Estimates from a network trained on simulations for materials that may not exist (not calculations):

crystal  symmetry  method  strongest infrared line [cm-1]
Li3In(BO3)2  P21/c  ML-r2SCAN meta-GGA  1257
TlAlTaScO6  Pnma  ML-r2SCAN meta-GGA  466
YbZnCdCl5  P3m1  ML-r2SCAN+rVV10 and HSE06  206
Zr2O9P2  C2/m  ML-r2SCAN meta-GGA  983